Calculated results with some random noise added

At the approximate HSE06 level, In on Hf's site next to Ta on Hf's site in monoclinic HfO2 shows a binding energy (positive if they attract) (In_Hf(0) + Ta_Hf(+1) → In_Hf–Ta_Hf(+1)) of 0.09 eV.